Surrogate-model predictions

## monoclinic HfO₂ (P2₁/c), B at the Hf position paired with Ti at the Hf position
ML-estimated HSE06 hybrid DFT results
remark: shallow levels aren't counted
(2+/+) double donor level above the valence band: 0.3 eV